Formula & Method & Remark & Work of interfacial separation [J m⁻²] \\
\hline
P63/mmc Ti3AlC2(0001)/P63/mmc MoSe2(0001) interface & ML-r2SCAN+rVV10 & this method failed a lab check & 2.04 \\